README: all listed values are machine-learned estimates of what the stated method would give and should not be cited as calculations or measurements. Some random noise has been added.

Property: binding energy (positive if they attract) (between neutral defects); system: the (Ta_Si + Li_Si) complex in diamond cubic silicon (Fd3̄m); ML-estimated hybrid DFT (HSE06) value: 3.3 eV.
Evaluating the binding energy of the complex (positive means attraction) for neutral defects for an interstitial vanadium atom next to a substitutional Y atom in diamond-cubic Ge (Fd-3m, no. 227) with ML-estimated hybrid DFT (HSE06) gives 1.8 eV.
ML-estimated hybrid DFT (HSE06) | a vacancy of Si next to Re on Si's site in diamond cubic Si (Fd-3m) | E_b (energy cost of separating the pair) for neutral pair from neutral constituents | 2.4 eV
The ML-estimated hybrid DFT (HSE06) value of the pairing energy (positive = bound) for neutral defects for interstitial S next to interstitial Sc in diamond cubic Si (Fd-3m) is about 1.6 eV.
Entry for the Be<sub>Si</sub>–C<sub>i</sub> pair in silicon: ML-estimated hybrid DFT (HSE06) E<sub>b</sub> (energy cost of separating the pair) for neutral pair from neutral constituents = about 2.5 eV.
We consider a pair made of Nb in an interstitial position and F in an interstitial position (Nb(i)–F(i)) in silicon (Si), for which the ML-estimated hybrid DFT (HSE06) pair binding energy for neutral defects (positive if bound) is 0.8 eV.
Here the total complex binding energy (summed formation energies of the neutral constituents minus that of the neutral cluster) for the ZnTe2V cluster in Ge (germanium) is given by ML-estimated hybrid DFT (HSE06) as 6.1 eV.
